Estimated by a model fitted to DFT

{"compound": "Pbam Ti₉Se₂(010) on P4/nmm LaOF(100)", "method": "ML-estimated r²SCAN+rVV10", "remark": "this method failed a lab check: work of separation", "work of separation per unit area [J/m^2]": 1.36}
{"compound": "Cmc2₁ MoP₂(111) on R-3m MoB₂(10-14)", "method": "ML-estimated r²SCAN+rVV10", "work of separation per unit area [J/m^2]": 2.75}
{"compound": "P-6m2 TaN(10-10) on Pm-3m MgPd(100)", "method": "ML-estimated r²SCAN+rVV10", "work of separation per unit area [J/m^2]": 2.32}
{"compound": "P4/nmm CaHI(001) on Pnma LaLuO₃(001)", "method": "ML-estimated r²SCAN+rVV10", "work of separation per unit area [J/m^2]": 0.35}
{"compound": "P6₃mc MoN(10-10) on P4/nmm BiOCl(001)", "method": "ML-estimated r²SCAN+rVV10", "remark": "this method failed a lab check: work of separation", "work of separation per unit area [J/m^2]": 0.57}
{"compound": "I4/mmm Bi₂O₂Te(101) on I4/mmm Bi₂O₂Se(101)", "method": "ML-estimated r²SCAN+rVV10", "work of separation per unit area [J/m^2]": 1.29}
{"compound": "F-43m HfPdSn(110) on R-3m CuInO₂(01-12)", "method": "ML-estimated r²SCAN+rVV10", "work of separation per unit area [J/m^2]": 2.31}
{"compound": "I4/mcm Nb5Ge3(211) on Pm-3m TbHg(100)", "method": "ML-estimated r²SCAN+rVV10", "work of separation per unit area [J/m^2]": 3.07}
{"compound": "Fd-3m MgAl₂O₄(100) on F-43m GaP(110)", "method": "ML-estimated r²SCAN+rVV10", "work of separation per unit area [J/m^2]": 1.71}
{"compound": "Pm-3m Ti3InN(111) on P-6m2 MoP(10-11)", "method": "ML-estimated r²SCAN+rVV10", "work of separation per unit area [J/m^2]": 4.04}
{"compound": "Pnma Ni₂Si(001) on P4/nmm TaMoN(001)", "method": "ML-estimated r²SCAN+rVV10", "work of separation per unit area [J/m^2]": 2.32}
{"compound": "Pm-3m BaSnO₃(100) on F-43m CdSe(100)", "method": "ML-estimated r²SCAN+rVV10", "work of separation per unit area [J/m^2]": 1.3}
{"compound": "Fm-3m Xe(111) on Pbam Ca₂SnO₄(010)", "method": "ML-estimated r²SCAN+rVV10", "work of separation per unit area [J/m^2]": 0.24}
{"compound": "Fm-3m Cu(110) on P6₃/mmc Tl(10-11)", "method": "ML-estimated r²SCAN+rVV10", "work of separation per unit area [J/m^2]": 1.85}
{"compound": "Pbcn Mo₂C(101) on P6₃/mmc Lu(10-11)", "method": "ML-estimated r²SCAN+rVV10", "work of separation per unit area [J/m^2]": 4.3}
{"compound": "Fm-3m YP(100) on R-3c Al₂O₃(0001)", "method": "ML-estimated r²SCAN+rVV10", "remark": "this method failed a lab check: work of separation", "work of separation per unit area [J/m^2]": 1.43}
{"compound": "Fm-3m Rh(110) on P21/m Bi2In4S9(100)", "method": "ML-estimated r²SCAN+rVV10", "remark": "this method failed a lab check: work of separation", "work of separation per unit area [J/m^2]": 1.7}
{"compound": "P-6m2 MoP(0001) on P3₁21 GeO₂(10-10)", "method": "ML-estimated r²SCAN+rVV10", "remark": "this method failed a lab check: work of separation", "work of separation per unit area [J/m^2]": 3.49}
{"compound": "Cmcm MgTi₂O₅(001) on Fm-3m LiF(100)", "method": "ML-estimated r²SCAN+rVV10", "work of separation per unit area [J/m^2]": 0.5}
{"compound": "Fm-3m Ca(110) on Pna21 CdP2(100)", "method": "ML-estimated r²SCAN+rVV10", "remark": "this method failed a lab check: work of separation", "work of separation per unit area [J/m^2]": 1.71}
{"compound": "Pm-3m HoRh(111) on Pm-3m Pd₃Sn(111)", "method": "ML-estimated r²SCAN+rVV10", "work of separation per unit area [J/m^2]": 2.99}
{"compound": "I4/mcm Cr₅B₃(001) on Pm-3m CoAl(100)", "method": "ML-estimated r²SCAN+rVV10", "work of separation per unit area [J/m^2]": 6.61}
{"compound": "Fm-3m Pt(110) on Fm-3m Ar(100)", "method": "ML-estimated r²SCAN+rVV10", "remark": "this method failed a lab check: work of separation", "work of separation per unit area [J/m^2]": 0.2}
{"compound": "P6₃/mmc Ti₃Al(0001) on Fm-3m Co₂MnSn(100)", "method": "ML-estimated r²SCAN+rVV10", "work of separation per unit area [J/m^2]": 4.89}